Calculated results with some random noise added

A beryllium–scandium defect pair (Be$_\text{Ga}$–Sc$_\text{Ga}$) in wurtzite GaN (space group P6$_{3}$mc, no. 186) was studied in approximate HSE06, where its binding energy for (Be$_\text{Ga}$-Sc$_\text{Ga}$)$^{-}$ formed from Be$_\text{Ga}^{-}$ + Sc$_\text{Ga}^{0}$ (isolated defects minus complex) equals 0.4 eV.
Within approximate HSE06, As on Si's site in α-quartz SiO2 (space group P3221) is found to have a transition level (-/+) below E$_{c}$ of 3.15 eV.